Machine-learning estimates, not calculations

{"compound": "α-Al(111) on a bcc Nb(110) substrate", "method": "ML-predicted r²SCAN+rVV10", "work of interfacial separation [J/m2]": 3.6}
{"compound": "cementite-type Cr3C(001) on an orthorhombic Ru4Si3(001) substrate", "method": "ML-predicted r²SCAN+rVV10", "work of interfacial separation [J/m2]": 5.1}
{"compound": "hexagonal Zr(0001) on a cubic LaSn3(110) substrate", "method": "ML-predicted r²SCAN+rVV10", "work of interfacial separation [J/m2]": 2.7}
{"compound": "rhombohedral Bi4Se3(0001) on a bcc Cr(100) substrate", "method": "ML-predicted r²SCAN+rVV10", "work of interfacial separation [J/m2]": 2.2}
{"compound": "I4/mmm In(110) on Pnma Cs2S(100)", "method": "ML-predicted r²SCAN+rVV10", "remark": "this method failed a lab check: work of separation", "work of interfacial separation [J/m2]": 0.3}
{"compound": "cubic V3Si(111) on a rhombohedral Bi3Se4(0001) substrate", "method": "ML-predicted r²SCAN+rVV10", "work of interfacial separation [J/m2]": 3.2}
{"compound": "Ti-ended 211 MAX-structured Ti2AlC(0001)–CuAu(101) interface", "method": "ML-predicted r²SCAN+rVV10", "remark": "this method has passed no lab check, and failed one on pairs that react", "work of separation (WoS) [J/m2]": 4}
{"compound": "C2/m TaTe2(20-1) on Fm-3m PtSn2(110)", "method": "ML-predicted r²SCAN+rVV10", "work of interfacial separation [J/m2]": 0.5}
{"compound": "monoclinic Pt3Si(11-1) on an AlB2-type YbSi2(10-11) substrate", "method": "ML-predicted r²SCAN+rVV10", "work of interfacial separation [J/m2]": 3.2}
{"compound": "P-62m TaN(11-20) on P4/nmm LaCuOSe(100)", "method": "ML-predicted r²SCAN+rVV10", "remark": "this method failed a lab check: work of separation", "work of interfacial separation [J/m2]": 0.9}
{"compound": "δ-Ni2Si(100) on a cubic LaRh2(110) substrate", "method": "ML-predicted r²SCAN+rVV10", "work of interfacial separation [J/m2]": 3.7}
{"compound": "orthorhombic Cu2GeTe3(010) on a hexagonal NiAs(10-11) substrate", "method": "ML-predicted r²SCAN+rVV10", "work of interfacial separation [J/m2]": 1}
{"compound": "tetragonal Mo5Si3(101) on an orthorhombic W2C(010) substrate", "method": "ML-predicted r²SCAN+rVV10", "work of interfacial separation [J/m2]": 5.6}
{"compound": "orthorhombic Pd3B(110) on a tetragonal MoO2(001) substrate", "method": "ML-predicted r²SCAN+rVV10", "work of interfacial separation [J/m2]": 1.9}
{"compound": "I4/mmm TaNi2(110) on P4/mmm CoPt(101)", "method": "ML-predicted r²SCAN+rVV10", "work of interfacial separation [J/m2]": 5}
{"compound": "P3121 BeF2(10-11) on Fm-3m K2Pt(110)", "method": "ML-predicted r²SCAN+rVV10", "work of interfacial separation [J/m2]": 0.8}